Properties predicted by machine learning for materials that may not exist

When CoZrY(10-11) surface (P3m1) is calculated with ML-r²SCAN, the specific surface energy is 1.32 J/m^2.